# ML estimates for possibly hypothetical materials

La4PdZn3 in Pmm2 by ML-r2SCAN meta-GGA -> elastic constant (C66) 23 GPa
tetragonal ScPd₄La₃ in I4/mmm by ML-r2SCAN meta-GGA -> elastic constant (C66) 20 GPa
monoclinic Mg₈Rh₂Be in C2/m by ML-r2SCAN meta-GGA -> elastic constant (C66) 37 GPa
V6In3Cu2Tc2Se2O16 in P-4m2 by ML-r2SCAN+rVV10 -> elastic constant (C66) 53 GPa
ZrTa2Se6 in C2/m by ML-r2SCAN+rVV10 -> elastic constant (C66) 26 GPa
monoclinic HfNi₂Te₆ in C2/m by ML-r2SCAN+rVV10 -> elastic constant (C66) 17 GPa
Ba3Ga5P3Pt2Au11 in P-1 by ML-r2SCAN meta-GGA -> elastic constant (C66) 25 GPa
Zn2MnNbO6 in P21/c by ML-r2SCAN+U -> elastic constant (C66) 85 GPa
monoclinic Ba₁₂La₂Sc₄Al₉Cu₃ in C2 by ML-r2SCAN meta-GGA -> elastic constant (C66) 17 GPa
monoclinic Fe₃Te₄O₁₀Cl₂ in C2/m by ML-r2SCAN+U -> elastic constant (C66) 23 GPa
monoclinic TaVSe₄ in Cm by ML-r2SCAN meta-GGA -> elastic constant (C66) 23 GPa
Sc6AgBi3PdPt5 in I4/mmm by ML-r2SCAN meta-GGA -> elastic constant (C66) 54 GPa
tetragonal Sc₄AsTe₃ in I4/mmm by ML-r2SCAN meta-GGA -> elastic constant (C66) 28 GPa
Cs3Na6NO2F10 in Cmce by ML-r2SCAN+rVV10 -> elastic constant (C66) 16 GPa
tetragonal TaInMn₂Ir₂O₂ in P-4m2 by ML-r2SCAN meta-GGA -> elastic constant (C66) 69 GPa
monoclinic W₂SiO₆ in P2₁/c by ML-r2SCAN meta-GGA -> elastic constant (C66) 188 GPa
monoclinic Hf₂TaC₂ in C2/c by ML-r2SCAN meta-GGA -> elastic constant (C66) 126 GPa
orthorhombic La₂In₄BiAu in Amm2 by ML-r2SCAN meta-GGA -> elastic constant (C66) 41 GPa
monoclinic Ca₃Ir₂Si₄ in C2/m by ML-r2SCAN meta-GGA -> elastic constant (C66) 63 GPa
orthorhombic Mg₃Ga₂Al in Ibam by ML-r2SCAN meta-GGA -> elastic constant (C66) 30 GPa
tetragonal Ba₂Pt₄AgSi₃ in P-4m2 by ML-r2SCAN meta-GGA -> elastic constant (C66) 10 GPa
monoclinic Y₂IrGe in P2₁/m by ML-r2SCAN meta-GGA -> elastic constant (C66) 46 GPa
monoclinic Li₂Y₂B₅NO₁₀ in Cc by ML-r2SCAN meta-GGA -> elastic constant (C66) 58 GPa
monoclinic La₅Ni₄ in C2/m by ML-r2SCAN meta-GGA -> elastic constant (C66) 11 GPa
Sc4Cu17As7P in C2/m by ML-r2SCAN meta-GGA -> elastic constant (C66) 45 GPa
tetragonal EuLi₂Ge₂ in I4/mmm by ML-r2SCAN meta-GGA -> elastic constant (C66) 39 GPa
cubic ScNbCr₄ in F-43m by ML-r2SCAN meta-GGA -> elastic constant (C66) 68 GPa
orthorhombic BaB₄O₇ in Pmn2₁ by ML-r2SCAN meta-GGA -> elastic constant (C66) 125 GPa
monoclinic Y₃GeTe₂ in C2/m by ML-r2SCAN meta-GGA -> elastic constant (C66) 39 GPa
CaIn11Ir3O23 in I-4m2 by ML-r2SCAN meta-GGA -> elastic constant (C66) 51 GPa
BaMn6Ga6 in F-43m by ML-r2SCAN meta-GGA -> elastic constant (C66) 50 GPa
monoclinic Ru₂Mo₂N₃ in C2/m by ML-r2SCAN meta-GGA -> elastic constant (C66) 181 GPa